Predictions of a model fitted to DFT for real and hypothetical materials.

| compound | method | remark | W_sep [J/m^2] |
|---|---|---|---|
| two-layer Hf3Te2 | ML-r2SCAN+rVV10 | this method failed a lab check | 0.459 |
| bilayer PbAs2Se4 | ML-r2SCAN+rVV10 | this method failed a lab check | 0.323 |
| bilayer WAg2S4 | ML-r2SCAN+rVV10 | this method failed a lab check | 0.235 |
| two-layer AgInI4O12 | ML-r2SCAN+rVV10 | this method failed a lab check | 0.777 |
| two-layer Sb2SeS2 | ML-r2SCAN+rVV10 | this method failed a lab check | 0.287 |
| bilayer Ta2Te3 | ML-r2SCAN+rVV10 | this method failed a lab check | 0.352 |
| two-layer Hf2PS2 | ML-r2SCAN+rVV10 | this method failed a lab check | 0.324 |
| two-layer MoCdSO6 | ML-r2SCAN+rVV10 | this method failed a lab check | 0.452 |
| two-layer OsNBr | ML-r2SCAN+rVV10 | this method failed a lab check | 0.300 |
| two-layer BaBr2 | ML-r2SCAN+rVV10 | this method failed a lab check | 0.264 |
| two-layer VAgP2Se6 | ML-r2SCAN+rVV10 | this method failed a lab check | 0.263 |
| two-layer GeTe | ML-r2SCAN+rVV10 | this method failed a lab check | 0.343 |
| two-layer TaF4 | ML-r2SCAN+rVV10 | this method failed a lab check | 0.444 |
| 2L-CdBr2 (SG 166) | ML-r2SCAN+rVV10 | this method failed a lab check | 0.185 |
| bilayer TaWS4 | ML-r2SCAN+rVV10 | this method failed a lab check | 0.378 |
| bilayer ZnPSe3 | ML-r2SCAN+rVV10 | this method failed a lab check | 0.260 |